Surrogate-model predictions

formula, method, ideal work of separation [J/m²]
HfSi(210) with a HoMg(100) overlayer, estimated r2SCAN+rVV10, 2.5
ZrNi₃(101̄0) with a Cu₃Al(100) overlayer, estimated r2SCAN+rVV10, 4